Machine-learning estimates, not calculations

- β-Si3N4, Be on Si's site next to interstitial H: estimated HSE06 (remark: shallow levels aren't counted) (0/-1) level measured from the valence band maximum 0.49 eV
- 3C-SiC (space group F-43m), missing C atom paired with a Cu interstitial: ML-estimated HSE06 (remark: shallow levels aren't counted) E(+1/0) − E_VBM 1.82 eV
- α-quartz SiO2 (space group P3221), K_i defect paired with the Re_Si substitutional defect at nearest-neighbour distance: ML-predicted HSE06 binding energy (positive if they attract) (Re_Si(0) + K_i(-1) → Re_Si–K_i(-1)) 1.68 eV
- Si (space group Fd-3m), zirconium migration by the vacancy mechanism, diamond-cubic, on Si's site, paired with a vacancy of Si, charge 0: surrogate r2SCAN kinetic barrier to long-range diffusion 2.24 eV
- alpha-Al2O3 (space group R-3c), complex of Hf in place of one Al atom and Sn substituting for Al: estimated HSE06 energy lowering upon pairing, Hf_Al(-1) + Sn_Al(-1) → Hf_Al–Sn_Al(-2) 1.22 eV
- monoclinic ZrO2 (space group P21/c), extra, interstitial O atom beside Sc on the Zr site: surrogate HSE06 pair binding energy (Sc_Zr(-1) + O_i(0) → Sc_Zr–O_i(-1)) 0.18 eV
- cubic diamond (C), Ru-on-C substitution adjacent to P substituting for C: ML-HSE06 (remark: shallow levels aren't counted) -1/-2 level below the conduction band minimum 0.23 eV
- zinc-blende InP, first-neighbour pair formed by the Hf-on-In substitution and Mg substituting for In: estimated HSE06 binding energy (Fermi level at the conduction band's bottom) 0.29 eV
- wurtzite GaN, complex of a vacancy on the nitrogen site and a beryllium atom at an interstitial site: ML-HSE06 binding energy associated with v_N(-1) + Be_i(+2) → v_N–Be_i(+1) 2.68 eV
- h-BN (space group P63/mmc), nearest-neighbour configuration of the Si-on-B substitution and the Zr_B substitutional defect: surrogate HSE06 binding energy (positive if they attract) (Si_B(+1) + Zr_B(+1) → Si_B–Zr_B(+2)) -0.54 eV
- zinc-blende ZnTe, interstitially diffusing Cr [+2]: ML-HSE06 migration energy 0.71 eV
- HfZrO4 (space group Pc), Cd_Hf substitutional defect next to Re at a site normally held by Zr, an ordered alloy: surrogate HSE06 binding energy (positive if they attract) (Fermi level at mid-gap) 0.94 eV
- InGaZnO4 (space group P2/m), first-neighbour pair formed by substitutional Na on the Ga site and the Zn vacancy, an ordered alloy: surrogate HSE06 (remark: shallow levels aren't counted) transition level below conduction band (0/-1) 1.78 eV
- β-Ga2O3, P occupying one Ga site directly beside As occupying one O site: ML-HSE06 binding energy (positive if they attract) (As_O(-1) + P_Ga(+2) → As_O–P_Ga(+1)) 1.66 eV
- wurtzite AlN, Ca on Al's site next to Sn on Al's site: estimated HSE06 binding energy (positive if they attract) (between neutral defects) 4.2 eV
- zinc-blende GaP, Al on Ga's site next to Se on P's site: estimated HSE06 binding energy (positive if they attract) (Al_Ga(0) + Se_P(+1) → Al_Ga–Se_P(+1)) 0.02 eV
- monoclinic HfO2, As interstitial [+1]: surrogate r2SCAN hopping barrier for long-range diffusion 2.77 eV
- cubic Sc2O3, nearest-neighbour configuration of a single Cr interstitial and the Ag-on-Sc substitution: surrogate HSE06 binding energy (attraction positive) for Ag_Sc(-1) + Cr_i(+3) → Ag_Sc–Cr_i(+2) 1.69 eV
- zinc-blende ZnSe, nearest-neighbour configuration of one H atom in an interstitial position and Ta on the Zn sublattice: ML-predicted HSE06 binding energy for Ta_Zn(+1) + H_i(-1) → Ta_Zn–H_i(0) 0.95 eV
- wurtzite BeO (space group P63mc), Li on Be's site next to interstitial vanadium (V, which isn't a vacancy): ML-estimated HSE06 E$_{b}$ (positive means attraction) for p-type limit, E$_{F}$ = E$_{v}$ 1.68 eV
- zinc-blende AlAs, Si(i) [0]: ML-predicted HSE06 kinetic barrier to long-range diffusion 0.91 eV
- bulk 2H-WSe2, single C atom replacing Se immediately neighbouring S on the Se sublattice: ML-HSE06 binding energy evaluated at the valence band's top 0.05 eV
- germanium, nearest-neighbour pair of Mn occupying one Ge site and Co at an interstitial site: ML-estimated HSE06 (remark: shallow levels aren't counted) transition level for +1/0 relative to the VBM 0.2 eV
- cubic Y2O3, Cd on Y's site next to interstitial O: ML-predicted HSE06 binding energy (attraction positive) for Cd_Y(0) + O_i(+1) → Cd_Y–O_i(+1) 0.94 eV
- alpha-quartz GeO2 (space group P3121), nearest-neighbor pair of Cl at an O site and Cl at an O site: surrogate HSE06 (remark: shallow levels aren't counted) +2/+1 level, VBM-referenced 4.36 eV